Predictions of a model fitted to DFT for possibly hypothetical materials:

Crystal; Symmetry; Case; Method; E_f [eV]
ordered CdSe0.5S0.5; I-42d; neutral vacant S site, S-rich; ML-r²SCAN+rVV10; 3.04
Co2NiPdGa4; R-3m; neutral vacant Co site, Co-rich; ML-DFT (r2SCAN); -0.11
Ti7Ir6Pt3N3; Pm-3m; neutral vacant N site, N-rich; ML-DFT (r2SCAN); 1.97
Mg2InSbTe2; R3m; neutral Te vacancy, Te-rich; ML-r²SCAN+rVV10; 3.17
Ti4Ni3Rh9; Amm2; neutral vacant Ni site, Ni-rich; ML-DFT (r2SCAN); 1.86
TlCuHfSe3; Cmcm; neutral vacant Se site, Se-rich; ML-r²SCAN+rVV10; 2.82
AuSiWCa4; I222; neutral vacant Si site, Si-rich; ML-r²SCAN+rVV10; 2.53
ordered Lu3Mg1.5Zn1.5Cu3Pd; P-6m2; neutral vacant Cu site, Cu-rich; ML-DFT (r2SCAN); 0.73
PaBeAl3C4; Cm; neutral vacant Pa site, Pa-rich; ML-DFT (r2SCAN); 7.30
Ca2NiO4; Pbam; neutral vacant O site, O-rich; ML-r²SCAN+U; 1.46
double perovskite La2NiRuO6; -; neutral vacant O site, O-rich; ML-r²SCAN+U; 4.44
CaPt4P12; Im-3; neutral vacant Ca site, Ca-rich; ML-DFT (r2SCAN); 3.44
InY7O12; C2/c; neutral O vacancy, O-rich; ML-DFT (r2SCAN); 5.23
La5IrIn; P4/mmm; neutral In vacancy, In-rich; ML-DFT (r2SCAN); 2.33
BaLuHO2; P1; neutral vacant O site, O-rich; ML-DFT (r2SCAN); 6.39
SrIn2SnO6; R3; neutral vacant O site, O-rich; ML-DFT (r2SCAN); 4.25